Properties predicted by machine learning for possibly hypothetical materials (not first-principles results).

Calculations on Ca6Sb5 in Immm, no. 71 with ML-r2SCAN yield a solar energy absorption of an opaque layer of 65 %.